Estimated by a model fitted to DFT

surrogate r2SCAN+rVV10 predicts that cubic RuAl(100)/cubic VTc(100) has a work of separation of 8.68 J/m².